Surrogate-model predictions

P63/mmc Pt2Si3(0001) on Fddd Ag2SO4(111) / estimated r2SCAN+rVV10 (remark: this method failed a lab check: work of separation) / work of separation W_sep 1.5 J m-2
GeSe (100) on top of InPS4 (100) / estimated r2SCAN+rVV10 / work of separation W_sep 0.2 J m-2
CoGe (110) on top of Au (110) / estimated r2SCAN+rVV10 / work of separation W_sep 2.5 J m-2
LaCuO3 (11-20) on top of Ru7B3 (11-20) / estimated r2SCAN+rVV10 / work of separation W_sep 3.5 J m-2
R-3m Sb(0001) on Fm-3m Rh2P(111) / estimated r2SCAN+rVV10 / work of separation W_sep 1.5 J m-2
Pm-3m ScPt(111) on P212121 BeO2H2(011) / estimated r2SCAN+rVV10 (remark: this method failed a lab check: work of separation) / work of separation W_sep 1 J m-2
LaRh (010) on top of TlBiS2 (0001) / estimated r2SCAN+rVV10 (remark: this method failed a lab check: work of separation) / work of separation W_sep 0.8 J m-2
PdCoO2 (0001) on top of HfS2 (0001) / estimated r2SCAN+rVV10 (remark: this method failed a lab check: work of separation) / work of separation W_sep 2.2 J m-2
Nb3Si2 (110) on top of ScPt3 (110) / estimated r2SCAN+rVV10 / work of separation W_sep 5.4 J m-2
Lu (10-10) on top of HfGeO4 (001) / estimated r2SCAN+rVV10 (remark: this method failed a lab check: work of separation) / work of separation W_sep 3.6 J m-2
hexagonal MoTe2 (0001) on top of CuAlS2 (101) / estimated r2SCAN+rVV10 / work of separation W_sep 0.3 J m-2
P31c Si3N4(10-10) on Cmc21 Ag5SbS4(010) / estimated r2SCAN+rVV10 / work of separation W_sep 1.1 J m-2
Hf (10-10) on top of Ca4As2O (101) / estimated r2SCAN+rVV10 (remark: this method failed a lab check: work of separation) / work of separation W_sep 1.7 J m-2
Be (0001)/NiGe (011) (MnP structure) / estimated r2SCAN+rVV10 (remark: this method has passed no lab check, and failed one on pairs that react) / work of separation W_sep 2 J m-2
VTc (110) on top of Mg (0001) / estimated r2SCAN+rVV10 / work of separation W_sep 2.9 J m-2
TaAs2 (10-1) on top of InSb (110) / estimated r2SCAN+rVV10 (remark: this method failed a lab check: work of separation) / work of separation W_sep 0.6 J m-2
TaTe2 (20-1) on top of MgI2 (0001) / estimated r2SCAN+rVV10 (remark: this method failed a lab check: work of separation) / work of separation W_sep 0.2 J m-2
ThRh3 (110) on top of cubic SrZrO3 (100) / estimated r2SCAN+rVV10 (remark: this method failed a lab check: work of separation) / work of separation W_sep 2.1 J m-2
Pmmn CuTe(001) on I-42d AgAlTe2(110) / estimated r2SCAN+rVV10 (remark: this method failed a lab check: work of separation) / work of separation W_sep 0.2 J m-2
HfH2 (101) on top of SrZrN2 (10-14) / estimated r2SCAN+rVV10 (remark: this method failed a lab check: work of separation) / work of separation W_sep 1.1 J m-2
NiS (02-21) on top of SrGeTeO6 (11-22) / estimated r2SCAN+rVV10 (remark: this method failed a lab check: work of separation) / work of separation W_sep 0.7 J m-2
TiB (101) on top of Nb3Te (110) / estimated r2SCAN+rVV10 / work of separation W_sep 4.9 J m-2
LaRh2 (111) on top of Bi (01-12) / estimated r2SCAN+rVV10 / work of separation W_sep 2.2 J m-2
CaSc2O4 (001) on top of SiC (100) (F-43m) / estimated r2SCAN+rVV10 / work of separation W_sep 2.1 J m-2